Properties predicted by machine learning for real and hypothetical materials (not simulated directly).

crystal; symmetry; system; method; remark; (0/+1) level relative to the valence band maximum [eV]
strontium selenide SrSe; Fm-3m, No. 225; Sr self-interstitial; ML-HSE; further charges may be stable; 3.0
As2S3; P2_1/c, No. 14; Ge substituting for As; ML-r²SCAN+rVV10 with HSE06 band edges; further charges may be stable; 0.9
tungsten oxide WO3; P2_1/m, No. 11; O self-interstitial; ML-HSE; further charges may be stable; 1.7
Al14P8Te9; P2_1, No. 4; P self-interstitial; ML-r²SCAN+rVV10 with HSE06 band edges; further charges may be stable; 0.5
Ag10Si4O13; P-1, No. 2; interstitial H atom; ML-HSE; further charges may be stable; 1.6
MgGeO3; Cmcm, No. 63; Al substituting for Mg; ML-r²SCAN with HSE06 band edges; further charges may be stable; 4.7
ZnGeAsP; Cc; Al on Zn's site; ML-HSE; further charges may be stable; 1.6
NbO(AsO4); P4/n; Se on As's site; ML-DD-RSH-CAM; further charges may be stable; 4.8
La3ONS2; C2/m; F on S's site; ML-r²SCAN with HSE06 band edges; further charges may be stable; 2.7
bismuth tantalum oxide BiTaO4; P2_1/c, No. 14; O-site vacancy; ML-HSE; further charges may be stable; 3.1
strontium copper oxide SrCuO2; Pnma, No. 62; Sr self-interstitial; ML-HSE; further charges may be stable; 2.5
Cs2Te3; Cmc21; I on Te's site; ML-r²SCAN+rVV10 with HSE06 band edges; further charges may be stable; 0.7
GeS2; P6_3mc, No. 186; S antisite on the Ge site; ML-HSE; further charges may be stable; 0.5
lanthanum niobium oxide LaNbO4; C2/c, No. 15; N substituting for O; ML-HSE; further charges may be stable; 1.9
La5Hf3As3Cl3O19; P2_1/c, No. 14; La self-interstitial; ML-HSE; further charges may be stable; 2.4
zinc scandium oxide ZnSc2O4; Fd-3m, No. 227; Tm substituting for Zn; ML-HSE; "further charges may be stable; 4f levels left out"; 4.9